crystal	space group	case	functional	remark	result
Y3Ba	Pm-3m	-	ML-r2SCAN+rVV10	-	shear modulus μ 16 GPa
Cl₂CsGeI	Cm	-	ML-HSE	-	estimated band-gap energy 1.4 eV
BL YCBr	-	-	ML-r2SCAN+rVV10	this method failed a lab check	separation work 0.23 J m-2
Al₄Ni₄SiYZr	R3c	-	ML-r²SCAN	-	plasma energy 3.4 eV
Se₃SnTh	Cmcm	point defect Va_Se⁰, Se-rich	ML-r2SCAN+rVV10	-	formation energy E_f 2.7 eV
Be₆Ge₃P₁₂SnZr₂	Fmm2	point defect Sb_Ge	ML-HSE	further charges may be stable	transition level ε(+/0) measured from the VBM 1.0 eV
amorphous magnesium-arsenic-selenium (28 at.% Mg, 33 at.% As and 39 at.% Se)	-	-	ML-r2SCAN with HSE06's shift	a learned potential made the glass; this method failed a lab check	estimated Tauc gap 2.0 eV
Cl₆Na₄Sr	Cmcm	(130)-oriented surface	ML-r²SCAN	-	ionisation energy 6.7 eV
Al₂Sc	C2/c	-	ML-r²SCAN	-	estimated band-gap energy 0.0 eV
CoGa₂Pt₂Sn₃Zr	R3m	(0001)-oriented surface	ML-r²SCAN	-	work function 4.5 eV
Co2Cr5	P63/mmc	Cr and Co on each other's sites, charge: 0	ML-r²SCAN	-	site-exchange energy for two neighboring atoms 0.3 eV
amorphous SiO₂/HfO₂ with a mixed-oxide dipole layer (75% Ca, 25% Sn)	-	-	ML-r²SCAN	a learned potential made the glass; this method failed a lab check; the HfO2 is largely crystalline	ΔV_T -0.69 V
I₃₆O₁₄Pb₁₉RuTi₆	P3	-	ML-G0W0 with spin-orbit coupling	-	estimated band-gap energy 2.1 eV
trirutile Al₂O₆Te	-	-	ML-r²SCAN	-	average electron effective mass 0.5 m0
InSnSiSb	Cc	-	ML-r²SCAN	-	r2SCAN-calculated ε_inf 17
Ag₃Ru₂Sc₃	P3m1	-	ML-r²SCAN	-	estimated band-gap energy 0.0 eV
O₄SiTlY	Pnma	-	ML-DD-RSH-CAM with spin-orbit coupling	-	estimated band-gap energy 5.2 eV
AsGeKTe₃	Cmc2₁	(110)-oriented surface	ML-r2SCAN+rVV10	-	ionisation energy 4.5 eV
film of NiAs-type RhTe(10-10) on orthorhombic SiSe₂(100)	-	-	ML-r2SCAN+rVV10 with HSE06 band edges	this method failed a lab check	n-type Schottky barrier height 1.1 eV
Rb2PdNi	P21/m	(001) surface	ML-r²SCAN	-	work function 1.8 eV
Pt₂Rh₄Si₃Sn₃Sr₆	P-62m	-	ML-r²SCAN	-	ΔE_f -0.8 eV per atom
BeTe	P6₃mc	point defect Fe_Be	ML-HSE	further charges may be stable	transition level ε(0/-) measured from the VBM 1.7 eV
Ge/AlₓGa₁₋ₓAs (x = 0.6875) heterojunction (substrate: Si₀.₀₃Ge₀.₉₇(001))	-	-	ML-HSE06 + SOC	this method failed a lab check	barrier height for electrons going from the first layer to the second layer 0.1 eV
ZrOs2 on 6H-SiC(000-1)	-	-	ML-r²SCAN	-	energy per unit interface area 1.1 J m-2